formula  symmetry  case  functional  remark  result
amorphous Ta30Sb26Zr22Sn22 oxide  -  -  ML-r²SCAN with HSE06's shift  a learned potential made the glass; this method failed a lab check  estimated Tauc gap 4.2 eV
Ca2Ga10Hg3O20  Pmmm  neutral Hg vacancy, Hg-rich  ML-r²SCAN  -  defect formation energy 2.5 eV
a-Y<sub>54</sub>B<sub>24</sub>P<sub>22</sub> (at.%)  -  -  ML-r²SCAN  a learned potential made the glass  density 4.4 g/cm³
CuNbO<sub>4</sub>  P2<sub>1</sub>/m  at 300 K  ML-r²SCAN  -  isotopically pure lattice thermal conductivity 9 W/(m K)
amorphous Si57N25Mg18 at 2.763 g/cm³  -  -  ML-r²SCAN+rVV10  a learned potential made the glass  Young's modulus 159 GPa
a-(HfO<sub>2</sub>)<sub>0.88</sub>(CaO)<sub>0.12</sub>  -  -  ML-r²SCAN  a learned potential made the glass  static dielectric constant 18
In<sub>0.125</sub>Al<sub>0.25</sub>Ga<sub>0.625</sub>As/AlP<sub>0.3125</sub>As<sub>0.6875</sub> heterojunction, strained to Al<sub>0.8125</sub>Ga<sub>0.1875</sub>P (001)  -  -  ML-HSE06 + SOC  this method failed a lab check  hole barrier from the first layer into the second 0.7 eV
BaSr<sub>3</sub>V<sub>4</sub>P<sub>4</sub>O<sub>20</sub>  C2/c  -  ML-HSE  -  electronic permittivity 3.2
Ti<sub>3</sub>Si<sub>14</sub>W<sub>7</sub>N<sub>36</sub>  Cm  -  ML-GGA-PBEsol  -  energy of formation -1.0 eV/atom
Lu<sub>2</sub>(CN<sub>2</sub>)<sub>3</sub> (lutetium carbodiimide)  R32  -  ML-r²SCAN  -  static permittivity 9
Mo  P4132  dilute La solute  ML-r²SCAN  -  heat of solution from its element 3.5 eV
MgRh on Si(001)  -  -  ML-r²SCAN with HSE06 band edges  this method failed a lab check  electron barrier 0.5 eV